{"compound": "ZnTeO4", "space_group": "C2/c", "method": "ML-r2SCAN+rVV10", "K_0 [GPa]": 71}
{"compound": "Ti-W compound Ti3W", "space_group": "P2_1/m", "method": "ML-r2SCAN", "estimated band gap E_g [eV]": 0.00}
{"compound": "amorphous Zr64Y20Hf16 oxynitride with 10% N", "method": "ML-r2SCAN", "remark": "a learned potential made the glass", "ε_s": 23.3}
{"compound": "MoAs14O24", "space_group": "P1", "method": "an ML model of an optimally tuned hybrid with spin-orbit coupling", "estimated band gap E_g [eV]": 4.55}
{"compound": "Cr3Si/GaAs(110) interface", "method": "ML-r2SCAN", "interfacial energy [J m-2]": 2.12}
{"compound": "hafnium osmium arsenide Hf2OsAs2", "space_group": "C2/m", "system": "(11-1) surface", "method": "ML-r2SCAN", "work function Φ [eV]": 3.99}
{"compound": "AlSi on amorphous Al2O3 with 4.5 O/nm² between them", "method": "ML-r2SCAN", "remark": "a learned potential made the glass", "work of separation with slabs frozen at the interface geometry [J m-2]": 2.62}
{"compound": "Zr5Ge3(10-10) [P6_3/mcm]/La2O2S(0001) [P-3m1]", "method": "ML-r2SCAN+rVV10 with HSE06 band edges", "remark": "this method failed a lab check", "n-type Schottky barrier [eV]": 0.65}